{"compound": "ordered Ti0.2Hf0.8", "space_group": "R-3m, #166", "method": "ML-r²SCAN", "remark": "probably metallic, and in good metals electrons carry most of the heat", "minimum lattice contribution to the thermal conductivity [W/mK]": 0.60}
{"compound": "ordered Cd0.5Zn0.5S2C2N2", "space_group": "I-4, #82", "method": "ML-r²SCAN", "minimum lattice contribution to the thermal conductivity [W/mK]": 0.39}
{"compound": "RbSc2AgF10", "space_group": "P2, #3", "method": "ML-r²SCAN", "minimum lattice contribution to the thermal conductivity [W/mK]": 0.9}
{"compound": "NaSrB12", "space_group": "Fm-3m, #225", "method": "ML-r²SCAN", "remark": "probably metallic, and in good metals electrons carry most of the heat", "minimum lattice contribution to the thermal conductivity [W/mK]": 2.7}
{"compound": "Ni9Pd2Pt", "space_group": "P4/mmm, #123", "method": "ML-r²SCAN", "remark": "probably metallic, and in good metals electrons carry most of the heat", "minimum lattice contribution to the thermal conductivity [W/mK]": 1.2}
{"compound": "La4CuCo3", "space_group": "P4/mmm, #123", "method": "ML-r²SCAN", "remark": "probably metallic, and in good metals electrons carry most of the heat", "minimum lattice contribution to the thermal conductivity [W/mK]": 0.48}
{"compound": "Mg2Ga2O3", "space_group": "Cm, #8", "method": "ML-r²SCAN", "remark": "probably metallic, and in good metals electrons carry most of the heat", "minimum lattice contribution to the thermal conductivity [W/mK]": 1.4}
{"compound": "Ca3(PSe4)(PO4)", "space_group": "P-1, #2", "method": "ML-r²SCAN", "minimum lattice contribution to the thermal conductivity [W/mK]": 0.65}
{"compound": "Y3Cu3Sn2Pt4", "space_group": "P-4m2, #115", "method": "ML-r2SCAN+U", "remark": "probably metallic, and in good metals electrons carry most of the heat", "minimum lattice contribution to the thermal conductivity [W/mK]": 0.61}
{"compound": "Ti5MoC6", "space_group": "R-3, #148", "method": "ML-r²SCAN", "remark": "probably metallic, and in good metals electrons carry most of the heat", "minimum lattice contribution to the thermal conductivity [W/mK]": 2.7}
{"compound": "MnPt2O6", "space_group": "P-31m, #162", "method": "ML-r²SCAN", "minimum lattice contribution to the thermal conductivity [W/mK]": 1.6}
{"compound": "TiNb3(PO4)6", "space_group": "P1, #1", "method": "ML-r2SCAN+U", "minimum lattice contribution to the thermal conductivity [W/mK]": 1.2}